Estimated by a model fitted to DFT

Formula & Space group & Case & Method & Remark & Result \\
\hline
wurtzite ZnO & P63mc & Be on Zn's site next to Si on Zn's site & ML-predicted HSE06 & - & E$_{bind}$ (energy cost of separating the pair) for (Be$_{\mathrm{Zn}}$–Si$_{\mathrm{Zn}}$)$^{••}$ formed from Be$_{\mathrm{Zn}}^{×}$ + Si$_{\mathrm{Zn}}^{••}$ 0.03 eV \\
Ge & Fd$\bar{3}$m & diffusion of interstitial Sr, diamond-cubic, +2 charge state & ML-estimated r2SCAN & - & migration barrier 1.46 eV \\
diamond cubic Si & Fd$\bar{3}$m & Fe at an interstitial site adjacent to substitutional S & ML-predicted HSE06 & - & E$_{bind}$ (energy cost of separating the pair) for (S$_{\mathrm{Si}}$–Fe$_{\mathrm{i}}$)$^{×}$ formed from S$_{\mathrm{Si}}^{×}$ + Fe$_{\mathrm{i}}^{×}$ 0.96 eV \\
alpha-Al$_2$O$_3$ & R$\bar{3}$c & substitutional Y impurity at the Al site adjacent to a substitutional P impurity at the Al site & ML-estimated HSE06 & - & E$_{bind}$ (energy cost of separating the pair) for (P$_{\mathrm{Al}}$–Y$_{\mathrm{Al}}$)$^{×}$ formed from P$_{\mathrm{Al}}^{×}$ + Y$_{\mathrm{Al}}^{×}$ 0.47 eV \\
F1 O1 Y1 & R$\bar{3}$m & diffusion of interstitial N, rhombohedral, -1 charge state & ML-estimated HSE06 & - & migration barrier 1.67 eV \\
C1 Si1 & P6$_3$mc & diffusion of C-site K via C vacancies, 4H, -3 charge state & surrogate r2SCAN & - & migration barrier 4.25 eV \\
O3 Sc2 & Ia$\bar{3}$ & diffusion of interstitial Mo, bixbyite, +1 charge state & surrogate r2SCAN & - & migration barrier 2.13 eV \\
zinc-blende GaAs & F-43m & Ba on Ga's site next to Si on As's site & ML-estimated HSE06 & shallow levels aren't counted & acceptor ionization energy (0/−1) 0.64 eV \\
zinc-blende ZnSe & F-43m & As on Se's site next to a vacancy of Zn & ML-estimated HSE06 & - & E$_{bind}$ (energy cost of separating the pair) for (As$_{\mathrm{Se}}$–Va$_{\mathrm{Zn}}$)′ formed from As$_{\mathrm{Se}}$′ + Va$_{\mathrm{Zn}}^{×}$ 0.93 eV \\
Hf1 O4 Zr1 & Pc & vacant Zr site adjacent to a substitutional Be impurity at the Hf site, an ordered alloy & ML-estimated HSE06 & shallow levels aren't counted & transition level (−4/−6) above E$_v$ 2.44 eV \\
Si2N2O & Cmc21 & interstitial F next to interstitial Li & ML-HSE06 & shallow levels aren't counted & transition level (0/−2) above E$_v$ 5.27 eV \\
anatase TiO$_2$ & - & substitutional Nb impurity at the Ti site adjacent to a substitutional Mg impurity at the Ti site & estimated HSE06 & - & E$_{bind}$ (energy cost of separating the pair) for (Mg$_{\mathrm{Ti}}$–Nb$_{\mathrm{Ti}}$)$^{••}$ formed from Mg$_{\mathrm{Ti}}^{•}$ + Nb$_{\mathrm{Ti}}^{•}$ 0.05 eV \\
rhombohedral LaAlO$_3$ & - & vacant Al site adjacent to a substitutional As impurity at the O site & ML-predicted HSE06 & - & E$_{bind}$ (energy cost of separating the pair) for (As$_{\mathrm{O}}$–Va$_{\mathrm{Al}}$)′′′ formed from As$_{\mathrm{O}}^{×}$ + Va$_{\mathrm{Al}}$′′′ 1.08 eV \\
cubic Y$_2$O$_3$ & - & Li at an interstitial site adjacent to Li at an interstitial site & ML-estimated HSE06 & shallow levels aren't counted & transition level (+2/0) above E$_v$ 4.98 eV \\
CuAu-I ordered InGaAs$_2$ & P$\bar{4}$m2 & substitutional Zn impurity at the In site adjacent to a substitutional Al impurity at the In site, an ordered alloy & ML-estimated HSE06 & - & E$_{bind}$ (energy cost of separating the pair) for (Al$_{\mathrm{In}}$–Zn$_{\mathrm{In}}$)′ formed from Al$_{\mathrm{In}}^{×}$ + Zn$_{\mathrm{In}}$′ -0.04 eV \\
ZrO2 & P42/nmc & Al migration by the interstitial mechanism, tetragonal, charge +1 & surrogate r2SCAN & - & migration barrier 1.64 eV \\
monoclinic HfO2 & P21/c & Mn on Hf's site next to N on O's site & ML-HSE06 & shallow levels aren't counted & triple acceptor level (−2/−3) above E$_v$ 3.43 eV \\
c-BAs & - & substitutional O impurity at the As site adjacent to a substitutional Ca impurity at the B site & estimated HSE06 & shallow levels aren't counted & donor level (+1/0) above E$_v$ 0.14 eV \\
c-BN & - & Ni at an interstitial site adjacent to a substitutional C impurity at the B site & estimated HSE06 & shallow levels aren't counted & double donor level (+2/+1) above E$_v$ 1.84 eV \\
argutite (GeO$_2$) & - & substitutional Mg impurity at the Ge site adjacent to a substitutional Al impurity at the Ge site & surrogate HSE06 & shallow levels aren't counted & donor level (+1/0) above E$_v$ 0.15 eV \\
C & Fd$\bar{3}$m & substitutional Se adjacent to substitutional Ga & surrogate HSE06 & shallow levels aren't counted & acceptor ionization energy (0/−1) 4.56 eV \\
zinc-blende CdTe & F-43m & O on Te's site next to Sn on Cd's site & surrogate HSE06 & - & E$_{bind}$ (energy cost of separating the pair) for neutral pair from neutral constituents 0.54 eV \\
wurtzite GaN & P6$_3$mc & vacant N site adjacent to a substitutional Sb impurity at the Ga site & estimated HSE06 & shallow levels aren't counted & donor level (+1/0) above E$_v$ 3.15 eV \\
quartz (SiO$_2$) & P3$_2$21 & Cu at an interstitial site adjacent to a substitutional Cu impurity at the Si site & estimated HSE06 & - & E$_{bind}$ (energy cost of separating the pair) for (Cu$_{\mathrm{Si}}$–Cu$_{\mathrm{i}}$)′ formed from Cu$_{\mathrm{Si}}$′′ + Cu$_{\mathrm{i}}^{•}$ 3.52 eV \\
2H-WSe$_2$ & - & substitutional Ta impurity at the W site adjacent to a substitutional Cu impurity at the W site & estimated HSE06 & - & E$_{bind}$ (energy cost of separating the pair) for E$_F$ = E$_v$ + E$_g$/2 -0.16 eV \\
cubic InP & F$\bar{4}$3m & Cl at an interstitial site adjacent to a substitutional Ca impurity at the In site & ML-estimated HSE06 & - & E$_{bind}$ (energy cost of separating the pair) for (Ca$_{\mathrm{In}}$–Cl$_{\mathrm{i}}$)′ formed from Ca$_{\mathrm{In}}$′ + Cl$_{\mathrm{i}}^{×}$ 0.45 eV \\
beta-Ga$_2$O$_3$ & - & substitutional P impurity at the O site adjacent to a substitutional Ca impurity at the Ga site & ML-HSE06 & - & E$_{bind}$ (energy cost of separating the pair) for neutral pair from neutral constituents 2.07 eV \\
A-type La$_2$O$_3$ & - & Na at an interstitial site adjacent to a substitutional Y impurity at the La site & estimated HSE06 & - & E$_{bind}$ (energy cost of separating the pair) for (Y$_{\mathrm{La}}$–Na$_{\mathrm{i}}$)$^{×}$ formed from Y$_{\mathrm{La}}$′ + Na$_{\mathrm{i}}^{•}$ 0.32 eV \\
bixbyite In2O3 & Ia-3 & Al on In's site next to Na on In's site & estimated HSE06 & - & E$_{bind}$ (energy cost of separating the pair) for n-type limit, E$_F$ = E$_c$ 0.11 eV \\
cassiterite (SnO$_2$) & - & substitutional Mn impurity at the Sn site adjacent to a substitutional F impurity at the O site & ML-estimated HSE06 & - & E$_{bind}$ (energy cost of separating the pair) for (F$_{\mathrm{O}}$–Mn$_{\mathrm{Sn}}$)$^{•}$ formed from F$_{\mathrm{O}}^{•}$ + Mn$_{\mathrm{Sn}}^{×}$ 0.21 eV \\
Ag & Fm$\bar{3}$m & diffusion of Ag-site Cr via Ag vacancies, fcc & ML-estimated r2SCAN & - & migration barrier 0.57 eV \\
zinc blende SiGe & - & Cu at an interstitial site adjacent to a substitutional Sn impurity at the Si site, an ordered alloy & surrogate HSE06 & - & E$_{bind}$ (energy cost of separating the pair) for (Sn$_{\mathrm{Si}}$–Cu$_{\mathrm{i}}$)$^{•}$ formed from Sn$_{\mathrm{Si}}^{×}$ + Cu$_{\mathrm{i}}^{•}$ 0.12 eV \\